Estimated by a model fitted to DFT

compound  theory  remark  work of separation [J/m²]
orthorhombic Y₃Ge₅(001)/orthorhombic Pd₃Te₂(010) stack  surrogate r2SCAN+rVV10  -  2.1
tetragonal Ta₂Se(001)/cubic LaNi₂(100) stack  surrogate r2SCAN+rVV10  -  1.3
P-3m1 La2O2S(0001) on I4/mcm CsN3(110)  surrogate r2SCAN+rVV10  -  0.2
Heusler Co₂MnGe(110)/cubic ScPtSb(110) stack  surrogate r2SCAN+rVV10  this method failed a lab check: work of separation  2.7
P4/mmm MnGa(001) on Pnma Cr3C(001)  surrogate r2SCAN+rVV10  -  5
Fddd Ag2SO4(011) on Fd-3m Gd2Ti2O7(110)  surrogate r2SCAN+rVV10  -  1
Ag(111) on Ga-ended Ti2GaC(0001) (211 MAX structure)  surrogate r2SCAN+rVV10  this method has passed no lab check, and failed one on pairs that react  2.1
cubic FeNi₃(111)/fcc Al(111) stack  surrogate r2SCAN+rVV10  -  3.8
P4bm Ba2TiSi2O8(100) on R-3m B(10-11)  surrogate r2SCAN+rVV10  -  1.6
Pnma Pt3Ge2(001) on Fm-3m BaO(100)  surrogate r2SCAN+rVV10  this method failed a lab check: work of separation  1.1
cubic HfPdSn(110)/hexagonal BeO(112̄0) stack  surrogate r2SCAN+rVV10  -  0.9
cubic BP(110)/monoclinic As₂Te₃(001) stack  surrogate r2SCAN+rVV10  -  0.7
tetragonal ZrO₂(001)/cubic Lu₂Ti₂O₇(100) stack  surrogate r2SCAN+rVV10  -  2.1
γ-AgI(111)A/trigonal SrMg₂N₂(0001) stack  surrogate r2SCAN+rVV10  -  0.6
hexagonal Nb₂GaC(0001)/zinc-blende BeTe(110) stack  surrogate r2SCAN+rVV10  this method failed a lab check: work of separation  2.3
TaN(101̄0) [P6̄m2]/orthorhombic HfSi₂(021) stack  surrogate r2SCAN+rVV10  -  1.8
monoclinic NbAs₂(001)/hexagonal TaSi₂(0001) stack  surrogate r2SCAN+rVV10  -  3.4
orthorhombic NiSi(011)/kagome CoSn(101̄0) stack  surrogate r2SCAN+rVV10  -  3.2
hexagonal Ni₃N(0001)/hexagonal NiSb(0001) stack  surrogate r2SCAN+rVV10  -  3.6
cubic CoSi₂(110)/orthorhombic BaCO₃(001) stack  surrogate r2SCAN+rVV10  this method failed a lab check: work of separation  0.4
C2/m Ni3Sn4(100) on P-3m1 Er2O2Se(0001)  surrogate r2SCAN+rVV10  this method failed a lab check: work of separation  1.2
Pm-3m SrTl(110) on I4/mmm Pa(110)  surrogate r2SCAN+rVV10  -  1.8
β′-NbRu(110)/orthorhombic Cr₃C₂(001) stack  surrogate r2SCAN+rVV10  -  5.3
Ba(110) on YVO4(110) (zircon structure)  surrogate r2SCAN+rVV10  this method failed a lab check: a work of adhesion's change between two substrates  1.1
Pm-3m Ba3SnO(100) on R32 Ni3Se2(10-11)  surrogate r2SCAN+rVV10  -  1.6
orthorhombic W₂C(101)/tetragonal MoSi₂(101) stack  surrogate r2SCAN+rVV10  -  4
sulvanite-type Cu₃TaTe₄(100)/orthorhombic PdSe₂(001) stack  surrogate r2SCAN+rVV10  -  0.6
Rh(001)/WB(112) stack  surrogate r2SCAN+rVV10  this method has passed no lab check, and failed one on pairs that react  5
Ce(111)/LaPO₄(010) stack  surrogate r2SCAN+rVV10  this method failed a lab check: a work of adhesion's change between two substrates  1
F-43m InAs(100) on Ima2 Ba2In2O5(100)  surrogate r2SCAN+rVV10  -  2.8
hexagonal NbSe₂(0001)/cubic Sc₃InN(110) stack  surrogate r2SCAN+rVV10  -  2.3
D0a TaNi₃(001)/AlB2-type ThNi₂(101̄1) stack  surrogate r2SCAN+rVV10  -  3.7